Neural-network predictions for known or invented materials (not calculations):

At the ML-r2SCAN level, a neutral Y vacancy defect in Ag3BiS6Y2 [No. 12] (Y-rich limit) shows a formation enthalpy of 7.7 eV.

According to ML-r2SCAN, a neutral Mo vacancy defect in Cr13Mo3 [No. 38] (Mo-rich limit) has a formation enthalpy of 2.6 eV.

According to ML-r2SCAN, a neutral Mg vacancy defect in Mg30NiO32Zn [No. 123] (Mg-rich limit) has a formation enthalpy of 7.5 eV.

At the ML-r2SCAN level, a neutral Se vacancy defect in BiInSe [No. 62] (Se-rich limit) shows a formation enthalpy of 2.4 eV.

According to ML-r²SCAN+rVV10, a neutral Ba vacancy defect in Ba8Pd2Rh [No. 12] (Ba-rich limit) has a formation enthalpy of 1.3 eV.

At the ML-r2SCAN level, a neutral O vacancy defect in As2GdMn2O2Pu [No. 99] (O-rich limit) shows a formation enthalpy of 6.2 eV.

According to ML-r²SCAN+rVV10, a neutral Se vacancy defect in HgMg3Se4 [No. 215] (Se-rich limit) has a formation enthalpy of 2.8 eV.

According to ML-r²SCAN+rVV10, a neutral Ge vacancy defect in Br6Cs4Ge [No. 167] (Ge-rich limit) has a formation enthalpy of 2.6 eV.

At the ML-r2SCAN level, a neutral N vacancy defect in K2MoN12Nb2Si6 [No. 189] (N-rich limit) shows a formation enthalpy of 4.2 eV.

According to ML-r²SCAN+rVV10, a neutral Sn vacancy defect in AsSn2Te4 [No. 12] (Sn-rich limit) has a formation enthalpy of 0.7 eV.

According to ML-r²SCAN+rVV10, a neutral Mg vacancy defect in Ag2MgS4Sn [No. 121] (Mg-rich limit) has a formation enthalpy of 5.0 eV.

According to ML-r2SCAN, a neutral Ca vacancy defect in CaZn3 [No. 166] (Ca-rich limit) has a formation enthalpy of 2.1 eV.

According to ML-r2SCAN, a neutral In vacancy defect in GeIn [No. 63] (In-rich limit) has a formation enthalpy of 0.6 eV.

At the ML-r2SCAN level, a neutral Zr vacancy defect in O6SrTeZr [No. 149] (Zr-rich limit) shows a formation enthalpy of 15.3 eV.

At the ML-r2SCAN level, a neutral Cu vacancy defect in CaCuNi [No. 62] (Cu-rich limit) shows a formation enthalpy of 0.7 eV.

At the ML-r2SCAN level, a neutral N vacancy in Th7TiN8H8 [F-43m] (N-rich) shows a formation enthalpy of 3.6 eV.